Rough figures, taken from calculations and perturbed at random

| formula | symmetry | system | functional | remark | result |
|---|---|---|---|---|---|
| monoclinic HfO2 | P21/c | vacancy of Hf next to interstitial Li | approximate HSE | the host may rearrange around v_Hf(-2) | binding energy (positive if they attract) (v_Hf(-2) + Li_i(+1) → v_Hf–Li_i(-1)) 3.84 eV |
| 4H-silicon carbide | P63mc | F-for-C substitution adjacent to a Ge-for-Si substitution | approximate HSE | - | binding energy (positive if they attract) (F_C(-1) + Ge_Si(0) → F_C–Ge_Si(-1)) 0.98 eV |
| hexagonal germania | - | Al-for-Ge substitution adjacent to a P-for-Ge substitution | approximate HSE | - | binding energy (positive if they attract) (Al_Ge(0) + P_Ge(+1) → Al_Ge–P_Ge(+1)) 0.54 eV |
| wurtzite aluminum nitride | P63mc | Mg-for-Al substitution adjacent to a Zn-for-Al substitution | approximate HSE | - | binding energy (positive if they attract) (Mg_Al(-1) + Zn_Al(-1) → Mg_Al–Zn_Al(-2)) -0.75 eV |
| α-Al2O3 | R-3c | C on Al's site next to Ge on Al's site | approximate HSE | - | binding energy (positive if they attract) (between neutral defects) 1.7 eV |
| B3 aluminum arsenide | - | interstitial H adjacent to interstitial H | approximate HSE | - | binding energy (positive if they attract) (between neutral defects) 2.67 eV |
| monoclinic gallium(III) oxide | - | N-for-O substitution adjacent to a Zr-for-Ga substitution | approximate HSE | - | binding energy (positive if they attract) (N_O(0) + Zr_Ga(+1) → N_O–Zr_Ga(+1)) -0.64 eV |
| diamond cubic silicon | - | substitutional Sb dopant adjacent to a substitutional Te dopant | approximate HSE | - | binding energy (positive if they attract) (Sb_Si(+1) + Te_Si(0) + e⁻ → Sb_Si–Te_Si(0)) 0.75 eV |
| wurtzite gallium(III) nitride | - | C-for-N substitution adjacent to interstitial Ga | approximate HSE | - | binding energy (positive if they attract) (Fermi level at the conduction band's bottom) 1.39 eV |
| wurtzite ZnO | P63mc | Li on Zn's site next to Si on Zn's site | approximate HSE | a level of Li_Zn(0) may be missing; Li_Zn probably holds its hole too weakly here | binding energy (positive if they attract) (Fermi level at the valence band's top) 1.08 eV |
| rock-salt magnesia | - | B-for-Mg substitution adjacent to a N-for-O substitution | approximate HSE | some electrons of B_Mg(-2) may be the host's own | binding energy (positive if they attract) (Fermi level at the conduction band's bottom) 1.55 eV |
| InGaZnO4 (IGZO) | P2/m | W-for-In substitution adjacent to a missing In atom, modeled as an ordered alloy | approximate HSE | W_In(+3) may not be converged | binding energy (positive if they attract) (W_In(+3) + v_In(-1) → W_In–v_In(+2)) 1.99 eV |
| bixbyite indium(III) oxide | Ia-3 | Ti-for-In substitution adjacent to interstitial O | approximate HSE | - | binding energy (positive if they attract) (between neutral defects) 0.8 eV |
| zinc-blende GaP | F-43m | O on P's site next to S on P's site | approximate HSE | - | binding energy (positive if they attract) (O_P(+1) + S_P(+1) → O_P–S_P(+2)) -0.51 eV |
| A-type lanthana | - | interstitial H adjacent to interstitial O | approximate HSE | - | binding energy (positive if they attract) (between neutral defects) 2.03 eV |
| bixbyite yttria | - | F-for-O substitution adjacent to a F-for-O substitution | approximate HSE | - | binding energy (positive if they attract) (Fermi level at mid-gap) -0.58 eV |